Predictions of a model fitted to DFT for known or invented materials (not calculations)

crystal & method & interface energy [J/m²] \\
\hline
Pt3Pb/Ge(100) contact & ML-r²SCAN & -1.00 \\
Gd5Si3 on 4H-SiC(0001) & ML-r²SCAN & 1.56 \\
Sb/ZnO(000-1) contact & ML-r²SCAN & 0.98 \\
TiCu/ZnO(0001) contact & ML-r²SCAN & -3.43 \\
IrGe/GaN(10-10) contact & ML-r²SCAN & 1.55 \\
ErGa2/GaSb(100) contact & ML-r²SCAN & 0.50 \\
MoIr3 on ZnS(001) & ML-r²SCAN & 1.94 \\
PdGa/H-terminated diamond(110) contact & ML-r²SCAN & 0.20 \\
Y5Si3/CdZnTe2(001) contact & ML-r²SCAN & -0.76 \\
Re2P/c-BN(001) contact & ML-r²SCAN & 4.42 \\
Ti2AlN on InP(001) & ML-r²SCAN & -0.65 \\
TiPt8/CdZnTe2(001) contact & ML-r²SCAN & 0.67 \\
VGe2/InP(100) contact & ML-r²SCAN & 1.02 \\
Mo3Si/GaSb(110) contact & ML-r²SCAN & 1.50 \\
Ni/H-terminated diamond(110) contact & ML-r²SCAN & 1.58 \\
Ta2AlC/O-terminated diamond(110) contact & ML-r²SCAN & -3.16 \\
ErSb/BP(110) contact & ML-r²SCAN & 1.49 \\
TiRe/InGaAs2(110) contact & ML-r²SCAN & 0.34 \\
Y5Sn3/In2AsP(110) contact & ML-r²SCAN & -1.23 \\
Co2P/6H-SiC(000-1) contact & ML-r²SCAN & 1.54 \\
Y3Au2/AlGaN2(0001) contact & ML-r²SCAN & 0.04 \\
ErSi/Ge(111) contact & ML-r²SCAN & 0.16 \\
Pd2Ge/c-BN(001) contact & ML-r²SCAN & 5.06 \\
Nb2Se/O-terminated diamond(100) contact & ML-r²SCAN & -3.95 \\